# ML estimates for materials that may not exist

Calculations on molybdenum disilicide (001) (I4/mmm)/calcium stannate (101̄4) (R3̄) with ML-r²SCAN+rVV10 yield a minimum atom–atom distance between film and substrate of 1.65 Å.
With ML-r²SCAN+rVV10, we obtain for zirconium silicate (100) (I4₁/amd)/hafnium dihydride (101) (I4/mmm), lattice match 3 a minimum atom–atom distance between film and substrate of 2.09 Å.